Estimates, from a fitted model

Columns: ML-estimated Vickers hardness [GPa]; ML-estimated Debye temperature [K]
Ce0.97Eu0.03Te1.95 1.95 198
Ti0.1Ta0.9C 30.2 616
K5B3F14 1.00 252
AlCo2B2 10.3 684
Ti2Ir0.75C0.25S 7.2 382
TbGa4Co 4.78 360
Zr2SBi 3.59 258
AlCrFeNi 5.1 436
MgAs 2.98 323
PrRuP 6.0 284
AuLaSe3Sr 1.74 198
CdGeSe6Ga2 3.37 219
BaTaNi4 6.0 257
PmPr18Tl10Rh8 2.50 153
Tl6Sn7As6Se21S 0.70 149
Ti0.97Re0.03 2.04 384